Output of a DFT surrogate for known or invented materials (not first-principles results).

* rhombohedral Y2Re3Ir(01-15) surface (space group R-3m): ML-r2SCAN work function 3.76 eV
* triclinic Ge4Te3S (space group P-1): ML-HSE06 estimated band gap 0.80 eV
* cubic CoAl2O4(100) contacted by orthorhombic Ru5Si3(010): ML-r2SCAN+rVV10 with HSE06 band edges (remark: this method failed a lab check) electron barrier 2.89 eV
* Al0.6B0.2Zr0.2Ox glass: ML-r2SCAN+rVV10 (remark: a learned potential made the glass) Young's modulus 131 GPa
* rhombohedral Ba3Ga(BO3)3 (space group R-3): ML-r2SCAN estimated band gap 5.00 eV
* MgS/Ge0.0625Si0.9375 heterojunction grown on Si0.25Ge0.75(001): ML-HSE06+SOC (remark: this method failed a lab check) electron barrier from the first layer into the second -0.85 eV
* orthorhombic Ti3Ru3AsP2 (space group Pnma): ML-r2SCAN resistivity at 300 K 172 μΩ cm
* orthorhombic Fe3Sc (space group Imma): ML-r2SCAN shear modulus 62 GPa
* trigonal Ho5Co2Ni3Ge5 (space group P-3m1): ML-r2SCAN shear modulus 56 GPa
* enargite-type Cu3PSe4(110) contacted by hexagonal La(0001): ML-r2SCAN+rVV10 with HSE06 band edges (remark: this method failed a lab check) electron barrier 0.40 eV
* PbZrO3/SrHf0.25Zr0.75O3 heterojunction grown on KTaO3(001): an ML model of a dielectric-dependent hybrid+SOC (remark: this method failed a lab check) electron barrier from the first layer into the second 1.57 eV
* Ge/MgSe0.5625S0.4375 heterojunction grown on InP(001): ML-HSE06+SOC (remark: this method failed a lab check) hole barrier from the first layer into the second 2.46 eV
* monoclinic YCo2Sn2(20-1) surface (space group P21/m): ML-r2SCAN work function 3.89 eV
* β-Al1.5In0.5O3/β-Al0.5In0.25Ga1.25O3 on β-Al0.5Ga1.5O3(−201): an ML model of a dielectric-dependent hybrid+SOC (remark: this method failed a lab check) hole barrier from the first layer into the second -0.18 eV
* MnGa2WO8 (space group Cmmm): ML-HSE06 estimated band gap 2.22 eV
* La-B-O-N glass (cation ratio La:B = 89:11, N/(N+O) = 0.45): ML-r2SCAN+rVV10 (remark: a learned potential made the glass) Young's modulus 67 GPa